Neural-network predictions for materials that may not exist

When Al vacancy (V_Al) diffusion in AlN (aluminum nitride) (#186) (ion charge: 3, path: the easiest) is calculated with ML-r2SCAN on a learned potential's paths, the migration energy is 2.22 eV.
When Ru vacancy (V_Ru) diffusion in Ru2Sr(PO4)2 (#14) (ion charge: 2, path: the easiest) is calculated with ML-HSE06 on a learned potential's paths, the migration energy is 1.90 eV.
When Sr vacancy (Vac_Sr) diffusion in palmierite-type Sr3V2O8 (ion charge: 2, path: the easiest) is calculated with ML-r2SCAN on a learned potential's paths, the migration energy is 1.13 eV.
When Pb migration by the interstitial mechanism in Pb3Al3Ge2SbO14 (P321) (charge: 2, path: the easiest) is calculated with ML-HSE06 on a learned potential's paths, the migration energy is 0.36 eV.